Ba₂CaO₃ [Immm, orthorhombic] | ML-DFT-HSE06 | refractive index (RI) 1.9
GaBN2 [Pna21] | ML-r2SCAN shifted to the HSE06 gap | Δn(λ → ∞) 0.04
MnRhPdAl [I-4m2] | ML-DFT-r2SCAN | density of states at the Fermi level 0.15 per eV per atom
Pd₃Au₇ [Cmmm, orthorhombic] | ML-DFT-r2SCAN | absorptive part of the interband relative permittivity at 1.25 eV 20